a-Co71B22Ni7 / ML-r2SCAN (remark: a learned potential made the glass) / mass density: 8.3 g cm⁻³
amorphous Y71Fe29 oxide / ML-r²SCAN+rVV10 (remark: a learned potential made the glass) / mass density: 5.2 g cm⁻³
melt-quenched amorphous 35.7Ta2O5–40SrO–17.1TiO2–7.1La2O3 (mol%) / ML-r²SCAN+rVV10 (remark: a learned potential made the glass) / mass density: 6.5 g cm⁻³
melt-quenched amorphous Si0.66Al0.34O0.579N0.834 / ML-r²SCAN+rVV10 (remark: a learned potential made the glass) / mass density: 2.9 g cm⁻³
melt-quenched amorphous Al0.8La0.12Si0.08O1.008N0.354 / ML-r²SCAN+rVV10 (remark: a learned potential made the glass) / mass density: 3.6 g cm⁻³
melt-quenched amorphous 26.4Al2O3–40SiO2–16.8Lu2O3–16.8Y2O3 (mol%) / ML-r²SCAN+rVV10 (remark: a learned potential made the glass) / mass density: 4.8 g cm⁻³
amorphous Zr53B22Cr14Co11 / ML-r2SCAN (remark: a learned potential made the glass) / mass density: 6.5 g cm⁻³
amorphous Si52K32N16 oxide / ML-r²SCAN+rVV10 (remark: a learned potential made the glass) / mass density: 2.4 g cm⁻³
melt-quenched amorphous 39.8La2O3–37.2Al2O3–23ZrO2 (mol%) / ML-r²SCAN+rVV10 (remark: a learned potential made the glass) / mass density: 5.1 g cm⁻³
amorphous Co50Zr21Mo29 / ML-r2SCAN (remark: a learned potential made the glass) / mass density: 8.7 g cm⁻³
melt-quenched amorphous 61Nb2O5–39In2O3 (mol%) / ML-r²SCAN+rVV10 (remark: a learned potential made the glass) / mass density: 5.3 g cm⁻³
melt-quenched amorphous Sb54Se32As14 / ML-r²SCAN+rVV10 (remark: a learned potential made the glass) / mass density: 5.6 g cm⁻³
amorphous Sb7S45Se48 / ML-r²SCAN+rVV10 (remark: a learned potential made the glass) / mass density: 3.4 g cm⁻³
melt-quenched amorphous Co50B41Zr9 / ML-r2SCAN (remark: a learned potential made the glass) / mass density: 7.4 g cm⁻³
melt-quenched amorphous 44HfO2–32TiO2–24TeO2 (mol%) / ML-r²SCAN+rVV10 (remark: a learned potential made the glass) / mass density: 6.7 g cm⁻³
a-W47Ni34Y19 / ML-r2SCAN (remark: a learned potential made the glass) / mass density: 12.3 g cm⁻³